## CaZrIr2Si in I-4m2
ML-DFT (r2SCAN) results
reflectance (dip in reflectance): 38 %

## Zr5Ru4Pt in P4/mmm
ML-DFT (r2SCAN) results
reflectance (dip in reflectance): 45 %

## Ba8In3H in R-3m
ML-r2SCAN+rVV10 results
reflectance (dip in reflectance): 41 %

## CaYPd4Si2 in P-6m2
ML-DFT (r2SCAN) results
reflectance (dip in reflectance): 30 %